Learned estimates of DFT results for possibly hypothetical materials:

crystal	space group	functional	result
C6H8N2O2S2	P21/c	ML-r²SCAN+rVV10	hole eff. mass 5.2 m0
Be3Si3Po6Te6Se4S2	P-1	ML-r²SCAN+rVV10	hole eff. mass 0.70 m0
Be2SnTe4	I-4	ML-HSE06 with spin-orbit coupling where it matters, averaged at 300 K, over all directions	average hole effective mass (HSE06) 0.36 m0
GePb3O6	I41/amd	ML-r²SCAN	hole eff. mass 2.68 m0
BaCaMnS3	Cmcm	ML-r²SCAN+rVV10	hole eff. mass 4.1 m0
Li5Mg4Tl5Zn6O20	P2/m	ML-r²SCAN+rVV10	hole eff. mass 1.98 m0
Na2LiCaCl5	Cmc21	ML-r²SCAN+rVV10	hole eff. mass 3.6 m0
Rb2SnSi3O9	P63/m	ML-r²SCAN+rVV10	hole eff. mass 3.6 m0